{"compound": "Sr2NiPt3Sn4", "space_group": "P-4m2", "method": "ML-r²SCAN", "lowest plasmon [eV]": 12.5}
{"compound": "triclinic LaCoO₃", "space_group": "P1̄", "method": "ML-r²SCAN", "vibrational free energy (100 K) [meV/atom]": 54.2}
{"compound": "Sr3ZrAg", "space_group": "Cmcm", "method": "ML-r²SCAN", "reflectance (450 nm) [%]": 52.4}
{"compound": "LaNdY2Se2S3", "space_group": "P4mm", "method": "ML-r²SCAN", "interband ε2 (1.5 eV)": 2.71}